Estimates, from a fitted model

# ML-estimated highest phonon frequency [meV]; ML-estimated melting point [kelvin]; ML-estimated mean atomic volume [Å³]
Re6 S11 Sn2 is 52.5 1368 19.11
Cs2 S5 Si2 is 81.5 894 30.2
Al1 H1 Sn1 Sr1 is 143 991 22.6
ordered Cd0.875Hg0.125Te is 19.6 1221 33.5
Mg0.96Mn0.04H2O2 is 493 995 8.18
In0.95Cr0.05AgS2 is 42.3 1236 23.9
Au1 La1 Si1 is 35.7 1707 22.9
C1 Ce2 N1 Na1 O4 is 187 1654 14.08
Br3 I3 K2 Pt1 is 27.5 703 34.3
La0.37Eu0.63Ge3Pt is 30.7 1399 20.1
Mg3 Mn1 Te4 is 32.5 1335 32.5
Cl2 Mn3 O1 is 58.3 1166 18.06
rubidium hexabromoplatinate(IV) is 29.5 797 31.6
Hf1 Si1 Te4 is 46.0 1253 29.5
K1 Ni1 Si2 is 63.4 1033 22.1
Ho1 O4 Sb1 is 95.4 2058 12.58
Cu1 Na1 O8 S2 is 159 832 12.11
Mn1 Pd1 S6 Tb2 (P21/c) is 45.5 1400 19.68
sodium metaplumbate is 60.6 1320 12.94
As2 F15 Li2 Tl1 is 90.7 536 12.57
KLi2TeHS is 186 775 22.5
As2 Cu1 O10 Te2 is 116 1029 13.36
Mg2As0.54P1.46O7 is 150 1446 11.07
I6 Ir1 K2 is 23.7 752 37.8